# Estimates from a network trained on simulations for real and hypothetical materials (not calculations)

## (HfO2)0.851(B2O3)0.086(Al2O3)0.063 glass
ML-r2SCAN+rVV10 results
remark: a learned potential made the glass
modulus of elasticity in tension: 141 GPa

## Y50Si23N4H23 glass (density 1.614 g/cm³)
ML-r2SCAN+rVV10 results
remark: a learned potential made the glass
modulus of elasticity in tension: 57 GPa